Surrogate-model predictions for possibly hypothetical materials:

| Formula | Space group | System | Functional | Remark | ε(0/-1) − Ev [eV] |
|---|---|---|---|---|---|
| PtRb2CsO4 | Immm, #71 | C substituting for O | ML-r²SCAN with HSE06 band edges | further charges may be stable | 2.13 |
| K4OIBr | I4mm, #107 | K-on-Br antisite defect | ML-HSE06 hybrid DFT | further charges may be stable | 2.12 |
| pirquitasite (silver zinc tin sulfide) | I-4, #82 | Cr substituting for Sn | ML-r²SCAN with HSE06 band edges | further charges may be stable | 1.28 |
| K6Si2O7 | P21/c | N on O's site | ML-HSE06 hybrid DFT | further charges may be stable | 2.66 |
| AlGaO3 | C2/m, #12 | Zn substituting for Ga | ML-r²SCAN with HSE06 band edges | further charges may be stable | 1.65 |
| MgCu2SiTeSe3 | Cm, #8 | P substituting for Si | ML-HSE06 hybrid DFT | further charges may be stable | 1.30 |
| Cu2BiLaO2Se2 | P4mm, #99 | Pb substituting for Bi | ML-HSE06 hybrid DFT | further charges may be stable | 0.00 |
| Ca10As2S7 | C2/m | Br on S's site | ML-DD-RSH-CAM | further charges may be stable | 2.32 |